Estimates for ideal, clean interfaces

We ran ML-predicted r2SCAN+rVV10 on Hf2Ge (112) (I4/mcm) with a NdMg2 (111) (Fd-3m) overlayer and found that its work of interfacial separation is 2.62 J m-2.
When MoS2 (0001) (P63/mmc) with a LaCd (110) (Pm-3m) overlayer is calculated with ML-predicted r2SCAN+rVV10 (remark: this method failed a lab check: work of separation), the work of interfacial separation is 1.23 J m-2.
When Fd-3m TiW(111) [bcc (111)] on I4/mmm Pt2Si(101) is calculated with ML-predicted r2SCAN+rVV10, the work of interfacial separation is 4.54 J m-2.
When ZrAl3 (001) (I4/mmm) with a Lu (10-10) (P63/mmc) overlayer is calculated with ML-predicted r2SCAN+rVV10, the work of interfacial separation is 2.98 J m-2.
When β-gallia-type Al2O3 (100) with a Be (0001) overlayer is calculated with ML-predicted r2SCAN+rVV10 (remark: this method failed a lab check: a work of adhesion's change between two substrates), the work of separation (WoS) is 0.4 J m-2.
We ran ML-predicted r2SCAN+rVV10 on P-6m2 MoP(0001) on I4/mcm Zr2Si(211) and found that its work of interfacial separation is 4.42 J m-2.
We ran ML-predicted r2SCAN+rVV10 on CuAl (001) (C2/m) with a Ti3InN (110) (Pm-3m) overlayer and found that its work of interfacial separation is 3.7 J m-2.
When baddeleyite-type HfO2 (111) with a Na (110) overlayer is calculated with ML-predicted r2SCAN+rVV10 (remark: this method failed a lab check: a work of adhesion's change between two substrates), the work of separation (WoS) is 0.68 J m-2.
We ran ML-predicted r2SCAN+rVV10 on CdGeAs2 (101) (I-42d) with a TlInS2 (0001) (P63/mmc) overlayer and found that its work of interfacial separation is 0.37 J m-2.
We ran ML-predicted r2SCAN+rVV10 on F-43m InP(110) on P3121 BaZnO2(01-12) and found that its work of interfacial separation is 1.28 J m-2.
When BaCu2Se2 (100) (Pnma) with a Bi2Se3 (0001) (R-3m) overlayer is calculated with ML-predicted r2SCAN+rVV10, the work of interfacial separation is 0.54 J m-2.
When Ti2AlC (0001) (P63/mmc) with a LaPd3 (111) (Pm-3m) overlayer is calculated with ML-predicted r2SCAN+rVV10, the work of interfacial separation is 3.75 J m-2.
When MgMoO4 (110) (C2/m) with a BiOBr (001) (P4/nmm) overlayer is calculated with ML-predicted r2SCAN+rVV10, the work of interfacial separation is 0.23 J m-2.
When Cu3Au (111) (Pm-3m) with an Ac (111) (Fm-3m) overlayer is calculated with ML-predicted r2SCAN+rVV10, the work of interfacial separation is 2.58 J m-2.
When Mo (110) (Im-3m) with a Sc5Ge3 (10-11) (P63/mcm) overlayer is calculated with ML-predicted r2SCAN+rVV10, the work of interfacial separation is 3.16 J m-2.
When InSb (110) (F-43m) with a Tl (0001) (P63/mmc) overlayer is calculated with ML-predicted r2SCAN+rVV10 (remark: this method failed a lab check: work of separation), the work of interfacial separation is 0.61 J m-2.